Surrogate-model predictions

Task: estimate the ML-HSE06 result for a Cl-on-Sb substitution complexed with an O interstitial defect in gallium antimonide (GaSb).
Answer: pairing energy for Cl_Sb (q = 0) + Oᵢ (q = 0) → (Cl_Sb–Oᵢ) (q = 0) (positive means attraction) 0.65 eV

Q: What does ML-predicted HSE06 give for an O-on-As substitution complexed with a Cr interstitial defect in gallium arsenide (GaAs) (remark: shallow levels aren't counted)?
A: The trap level Et − Ev (+/0) is 0.72 eV.

Task: estimate the ML-HSE06 result for a Cu interstitial defect complexed with a Li interstitial defect in disilicon dinitride oxide (Si₂N₂O) (space group No. 36).
Answer: pairing energy for neutral defects (positive means attraction) 3.17 eV

Q: What does ML-r2SCAN give for migration of the Pt_Ir–V_Ir pair in iridium (Ir)?
A: The migration barrier is 2.55 eV.